Crystal; Symmetry; Case; Method; Remark; Result
Pd2Si(10−11)/Cu(001) interface; -; -; ML-r²SCAN+rVV10; this method failed a lab check; work of separation (WoS) 2.79 J m-2
amorphous Sc2O3–SiO2–Al2O3–TiO2 (33.3 mol% Sc2O3, 43.5 mol% SiO2, 11.6 mol% Al2O3, 11.6 mol% TiO2); -; -; ML-r2SCAN meta-GGA; a learned potential made the glass; ΔE_form -3.30 eV/atom
ScAgSn2S4; P21/c; -; ML-r²SCAN+rVV10; without LO-TO splitting; highest phonon wavenumber at q = 0 (without LO–TO splitting) 325 1/cm
Ni28Mn7SmLa7; Cm; -; ML-r2SCAN meta-GGA; -; modulus of rigidity 47.4 GPa
Pt(111) on Mo-ended Mo3Si(110) (A15 structure); -; -; ML-r²SCAN+rVV10; this method failed a lab check; work of separation (WoS) 5.15 J m-2
amorphous Si16S84 (at.%); -; -; an ML model of a learned potential; -; ρ 1.82 g cm⁻³
Ga7AuBa2; P4mm; -; ML-r2SCAN meta-GGA; -; ΔHf -0.53 eV/atom
Mo(110) on CoSi(110) (FeSi structure); -; -; ML-r²SCAN+rVV10; this method failed a lab check; work of separation (WoS) 4.27 J m-2
ZnHg2S3; Imm2; -; ML-r2SCAN meta-GGA; without LO-TO splitting; highest phonon wavenumber at q = 0 (without LO–TO splitting) 301 1/cm
CoCu2La2Ge; P-6m2; -; ML-r2SCAN meta-GGA; -; incompressibility 77 GPa
Gd3CIn; P63/mmc; -; ML-r²SCAN+rVV10; -; incompressibility 65 GPa
TlKBr4 (001); I41/a; -; ML-r²SCAN+rVV10; -; VBM depth below vacuum 7.45 eV
NaTaO3/LaAlO3 heterojunction, strained to LSAT (001); -; -; an ML model of a dielectric-dependent hybrid + spin-orbit coupling; this method failed a lab check; VBO (NaTaO3 − LaAlO3) -0.32 eV
Fe8V; I4/mmm; Fe–V antisite pair, charge: 0; ML-r2SCAN meta-GGA; -; site-exchange energy for two neighboring atoms -0.17 eV
Ti3Al; I4/mmm; -; ML-r2SCAN meta-GGA; -; modulus of rigidity 65 GPa
SnMnTl2Cl6; Fm-3m; -; ML-r²SCAN+U+rVV10; -; electron effective mass m* 0.49 m_0
Fe3Ir; R-3m; (0001) surface; ML-r2SCAN meta-GGA; -; E_surf 2.59 J m-2
VBeCsS3 (210); Pnma; from the bulk band edges; ML-r²SCAN+rVV10; -; VBM depth below vacuum 4.35 eV
LaIrGa4; Cmcm; -; ML-r2SCAN meta-GGA; -; plasma frequency ωp 4.44 eV
bilayer Ta2Pd3Te5; -; -; ML-r²SCAN+rVV10; this method failed a lab check; interlayer separation energy 0.355 J m-2
Fm-3m Cs2ZrCl6(111) on Fd-3m Si(100), fit 3; -; -; ML-r²SCAN+rVV10 with HSE06 band edges; -; VBO (Cs2ZrCl6 − Si) -3.40 eV
TaON(11-1) (P21/c) with a NaI(100) (Fm-3m) overlayer; -; -; ML-r²SCAN+rVV10 with HSE06 band edges; -; VBO (NaI − TaON) 0.68 eV
Co4DyP2; P42/mnm; -; ML-r2SCAN meta-GGA; -; modulus of rigidity 92 GPa
Pr23Ti6; Fm-3m; -; ML-r²SCAN, quasi-harmonic to first order; -; direction-averaged linear expansion coefficient αL(300 K) computed with the r2SCAN functional 11.5 10⁻⁶/K